## SiAu<sub>6</sub>Al<sub>2</sub> (Amm2)
ML-r2SCAN meta-GGA results
reflectance (450 nm): 63.1 %

## SrAl<sub>2</sub>Te<sub>4</sub> (Cccm)
ML-r²SCAN+rVV10 results
cohesive energy with spin-orbit coupling: 3.63 eV/atom

## Nb<sub>3</sub>MnFe (C2/m)
ML-r2SCAN meta-GGA results
lowest plasma frequency: 2.29 eV

## K2Be2Si2S7 (Pnn2)
ML-r2SCAN meta-GGA results
largest longitudinal d: 3.1 pC/N

## La<sub>6</sub>Rh<sub>4</sub>Fe (I-42m)
ML-r2SCAN meta-GGA results
reflectance (dip in reflectance): 51.1 %

## La<sub>4</sub>TaNbO<sub>11</sub> (P-1)
ML-HSE06 hybrid DFT results
birefringence: 0.052

## In0.25Ga0.75As0.25Sb0.75/Hg0.3125Mg0.6875S on InP(001)
ML-HSE06+SOC results
predicted first layer's gap: 0.439 eV

## NaTlAu<sub>2</sub>I<sub>4</sub> (I222)
ML-r²SCAN shifted to the HSE06 gap+SOC results
onset of direct absorption at 10 per μm: 3.08 eV